# Predictions of a model fitted to DFT for materials that may not exist (not simulated directly)

With ML-r2SCAN, we obtain for NaNpO₂(SeO₃) (space group P2₁/c) a mdh* of 20.0 m₀.
Calculations on K₂SnIBr₃ (space group I4mm) with ML-r2SCAN+rVV10 yield a mdh* of 0.55 m₀.
With ML-r2SCAN, we obtain for NaPdBO₄ (space group P1) a mdh* of 6.5 m₀.
Calculations on KLiGeO₂ (space group C2/m) with ML-r2SCAN+U yield a mdh* of 4.6 m₀.
With ML-r2SCAN, we obtain for Sr₂ThTiO₆ (space group Fm3̄m) a mdh* of 6.9 m₀.
Calculations on Al(SeO₃)Cl (space group Pbca) with ML-r2SCAN+rVV10 yield a mdh* of 7.3 m₀.
Calculations on VS3 (space group Pc) with ML-r2SCAN+rVV10 yield a mdh* of 3.63 m₀.
Calculations on Rb2BaP4O12 (space group I-4) with ML-r2SCAN yield a mdh* of 22.6 m₀.
Calculations on Cs₂Th(PO₃)₆ (space group P2₁/c) with ML-r2SCAN yield a mdh* of 14.2 m₀.
With ML-r2SCAN, we obtain for Li2Zn3F8 (space group C2/m) a mdh* of 9.8 m₀.
With ML-r2SCAN+rVV10, we obtain for HfTe₂Pb₃Cl₁₈ (space group P2₁2₁2₁) a mdh* of 6.2 m₀.
With ML-r2SCAN+rVV10, we obtain for Fr2NaBiI6 (space group Fm-3m) a mdh* of 6.7 m₀.